Properties predicted by machine learning for real and hypothetical materials (not calculations).

At the ML-HSE06 hybrid DFT level, rhombohedral PbGe₂B₂O₆ [#148] shows a static dielectric constant of 10.
At the ML-r2SCAN+rVV10 level, R-3m RbTbS₂(10-14) on a P-4m2 InGaAs₂(001) [zincblende (100)] substrate (remark: this method failed a lab check) shows a work of separation of 0.8 J/m².
At the ML-r2SCAN meta-GGA level, hexagonal hafnium gallium aluminum carbide Hf₄GaAlC₂ [#187] shows a predicted band gap of 0.0 eV.
At the ML-HSE06 hybrid DFT level, a substitutional tellurium impurity at the phosphorus site (Te_{P}) in monoclinic scandium phosphide ScP₅ [#11] (remark: further charges may be stable) shows a transition level above valence band (0/-1) of 0.8 eV.
At the ML-r2SCAN meta-GGA level, tetragonal Hf-Fe-Zn compound Hf₂FeZn [#123] shows a plasma frequency of 3.6 eV.
At the ML-r2SCAN, quasi-harmonic to first order level, monoclinic TaON [#14] shows a mean linear thermal expansion at 300 K by r2SCAN of 4 10⁻⁶/K.
At the ML model of the study of adsorption in HSE06+D4 (starting from r2SCAN's structures) level, monoclinic iron sulfide Fe₅S₂ (111) [#15] shows an adsorption energy of CH3 by HSE06+D4 of 0.4 eV.
According to ML-r2SCAN+rVV10, amorphous S₂₆Ge₇Se₆₇ (remark: a learned potential made the glass) has a density of 3.6 g/cm³.
At the ML-r2SCAN meta-GGA level, Sc and Tb on each other's sites in Tb3ScO6 [Ia-3] (charge: 0) shows an energy to exchange two nearby atoms of -0.1 eV.
At the ML-r2SCAN+rVV10 with HSE06 band edges level, a substitutional nickel impurity at the gallium site (Ni_{Ga}) in orthorhombic GaOF [#62] (at the chemical potential limit most favorable to the defect) (remark: further charges may be stable) shows a formation energy with Fermi level in mid gap of 1.2 eV.
At the ML-r2SCAN meta-GGA level, C9H8Br2O3 [P21] shows an electronic permittivity by r2SCAN of 2.9.
According to ML-r2SCAN with hybrid band edges, the a-Lu₀.₆Ga₀.₄O₁.₀₉N₀.₂₇/Si insulator-semiconductor interface (remark: a learned potential made the glass; this method failed a lab check) has an electron barrier of 0.9 eV.
At the ML-r2SCAN with HSE06 band edges level, N on Te's site in Zn2CdGeTe2S2 [Fmm2] (remark: further charges may be stable) shows a transition level above valence band (0/-1) of 0.0 eV.
At the ML-r2SCAN+rVV10 on a learned potential's paths level, arsenic vacancy hopping in monoclinic LuAsP₄ [#11] (ion charge: 3, path: the easiest) shows a migration barrier of 1.3 eV.
At the ML-r2SCAN meta-GGA level, rhombohedral GdSiIr₂Rh₅O₂ [#166] shows a bulk modulus of 217 GPa.
At the ML-r2SCAN+rVV10 with HSE06 band edges level, a vacancy on the tungsten sublattice (V_{W}) in hexagonal tungsten molybdenum sulfide W₃MoS₈ [#187] (at the chemical potential limit most favorable to the defect) (remark: further charges may be stable) shows a formation energy with Fermi level in mid gap of 3.9 eV.